Learned estimates of DFT results for materials that may not exist.

| Crystal | Symmetry | Method | Remark | Result |
|---|---|---|---|---|
| BeSi₃As₂ | P-4m2 | ML-r²SCAN and r²SCAN+rVV10 | - | high-frequency dielectric constant ε∞ 10.6 |
| Ag₃TaTe₂S₂ | Cmm2 | ML-r²SCAN+rVV10 | - | K0 23.8 GPa |
| cubic CoSi₂(111)/β-ZrMo₂O₈(001) junction | - | ML-r²SCAN+rVV10 | this method failed a lab check | interface separation energy 1.28 J/m^2 |
| Al36(CN)N35 | Cm | ML-r2SCAN meta-GGA | - | E_form -1.53 eV/atom |
| Ta₃MoMn₈ | P3m1 | ML-r2SCAN meta-GGA | - | K0 124 GPa |
| Ru₆₃Ir | Fmm2 | ML-r2SCAN meta-GGA | - | estimated band-gap energy 0.00 eV |
| cubic TiRu(111)/delafossite PtCoO₂(0001) junction | - | ML-r²SCAN+rVV10 | this method failed a lab check | interface separation energy 6.28 J/m^2 |
| CuZn(110)/CaTiO₃(100) (orthorhombic perovskite structure) interface | - | ML-r²SCAN+rVV10 with HSE06 band edges | - | Schottky barrier to the conduction band 0.22 eV |
| amorphous Fe60K24B16 oxide | - | ML-r²SCAN+rVV10 | a learned potential made the glass | energy of formation ΔEf -2.16 eV/atom |
| Li5Nd4Ge4O16F | I-4 | ML-r²SCAN, quasi-harmonic to first order | - | mean linear thermal expansion coefficient at 300 K from r2SCAN 11.2 10⁻⁶/K |
| amorphous La40Si37Al23 oxynitride with 20% N | - | ML-r2SCAN meta-GGA | a learned potential made the glass | per-atom formation energy -2.92 eV/atom |
| Ti₀.₉Ta₀.₁O₂.₀₅ deposited on GaN | - | ML-r²SCAN with hybrid band edges | a learned potential made the glass; this method failed a lab check | CBO (Ti₀.₉Ta₀.₁O₂.₀₅ − GaN) 0.66 eV |
| BaThP₂ (0001) surface | R-3m | ML-r2SCAN meta-GGA | - | valence band maximum below the vacuum level 1.67 eV |
| Ge₁₋ₓSnₓ (x = 0.09375)/Si₁₋ₓGeₓ (x = 0.5) interface, (001) orientation, at the in-plane lattice constant of Si₀.₇₅Ge₀.₂₅ | - | ML-HSE06 + spin-orbit coupling | this method failed a lab check | VBO (Ge₀.₉₀₆₂₅Sn₀.₀₉₃₇₅ − Si₀.₅Ge₀.₅) 0.75 eV |
| AlAs/GaP interface, (110) orientation, at the in-plane lattice constant of GaAs₀.₁₂₅P₀.₈₇₅ | - | ML-HSE06 + spin-orbit coupling | this method failed a lab check | CBO (GaP − AlAs) 0.63 eV |
| Ca₂La₂Y | P-3m1 | ML-r²SCAN+rVV10 | - | estimated band-gap energy 0.00 eV |